ML-r2SCAN predicts that the Co-Ni compound Co₃Ni [P6₃/mmc] has a spin polarization of the current of 71 %.

ML-r2SCAN gives the Ba-Co-Ni compound Ba₅Co₄Ni [P4/mmm] a spin polarization of the current of 27 %.

ML-r2SCAN predicts that the Ag-Fe-Au compound Ag₂FeAu [Fm3̄m] has a spin polarization of the current of 47 %.

ML-r2SCAN predicts that Y₂Mn₁₇C₃ (yttrium manganese carbide) [R3̄m] has a spin polarization of the current of 9 %.

ML-r2SCAN predicts that the La-Ho-Mn-V compound La₅HoMn₂V₂ [P6̄m2] (remark: 4f moments left out) has a spin polarization of the current of 7 %.

ML-r2SCAN gives the Zn-Ir compound Zn₃Ir [I222] a spin polarization of the current of 23 %.

ML-r2SCAN gives the V-Sn compound V₂Sn [Pnma] a spin polarization of the current of 0 %.

ML-r2SCAN predicts that the Ta-Ni-Mg compound TaNi₄Mg [F4̄3m] has a spin polarization of the current of 5 %.

ML-r2SCAN predicts that La5Cu2Sb [I4/mcm] has a spin polarization of the current of 1 %.

ML-r2SCAN+rVV10 predicts that the Nb-Ni-Bi-Mo compound NbNi₆Bi₁₈Mo₂ [C2/m] has a spin polarization of the current of 6 %.

ML-r2SCAN predicts that the Fe-Pd-Pt-Au compound Fe₂Pd₉Pt₄Au₉ [P2₁] has a spin polarization of the current of 46 %.

ML-r2SCAN predicts that La4Ni3RuAu4 [P-4m2] has a spin polarization of the current of 6 %.

ML-r2SCAN predicts that MnPd₁₄As (manganese palladium arsenide) [Amm2] has a spin polarization of the current of 16 %.

ML-r2SCAN gives La4MnIn3 [Pmm2] a spin polarization of the current of 8 %.

ML-r2SCAN predicts that Np₂ZnScP₄ (neptunium zinc scandium phosphide) [P2/m] has a spin polarization of the current of 1 %.

ML-r2SCAN predicts that Lu₃Ti₅Mn₁₂SiRu₃ [R3m] has a spin polarization of the current of 9 %.

ML-r2SCAN gives Mn₂FeCoGe₂ (manganese iron cobalt germanide) [Ibam] a spin polarization of the current of 62 %.

ML-r2SCAN gives the Y-Fe-Zn compound Y₆FeZn₂ [P6̄2m] a spin polarization of the current of 8 %.

ML-r2SCAN+rVV10 predicts that MnGe₅S₁₀ [P3̄m1] has a spin polarization of the current of -5 %.

ML-r2SCAN predicts that CoSe2 [Pa-3] has a spin polarization of the current of 99 %.

ML-r2SCAN predicts that the Ni-Bi-Ru compound Ni₅Bi₂₄Ru₁₃ [P3̄m1] has a spin polarization of the current of 15 %.

ML-r2SCAN predicts that La₄MnGeO [Pm3̄m] has a spin polarization of the current of -12 %.

ML-r2SCAN gives MgTi4Al4In3Cu4 [P-4] a spin polarization of the current of -10 %.

ML-r2SCAN gives MnIn9Al2 [P4/mmm] a spin polarization of the current of 12 %.

ML-r2SCAN predicts that LaRe₂Bi₆Sb₆Os₂ [Im3̄] has a spin polarization of the current of -17 %.

ML-r2SCAN predicts that TiFeCo₂N₂Ga₂ [R32] has a spin polarization of the current of 12 %.

ML-r2SCAN predicts that the Os-Cr compound OsCr₃ [Cmcm] has a spin polarization of the current of 9 %.

ML-r2SCAN predicts that Zr3Fe4Al2Si2 [C2/m] has a spin polarization of the current of 21 %.

ML-r2SCAN gives Cr₄PbGeC₂ [P6̄m2] a spin polarization of the current of 1 %.

ML-r2SCAN gives Sc4Fe2S [C2/m] a spin polarization of the current of 29 %.

ML-r2SCAN predicts that the Mn-Rh-Zn compound Mn₃Rh₄Zn [Pmmm] has a spin polarization of the current of 8 %.

ML-r2SCAN gives the Ag-Ni-Zn compound AgNi₃Zn₄ [Immm] a spin polarization of the current of 34 %.